* Co2La3S6 (C2/m): ML-r²SCAN+rVV10 T_Debye 300 K
* In9Fe2Co3Tc10 (I4mm): ML-r2SCAN meta-GGA T_Debye 330 K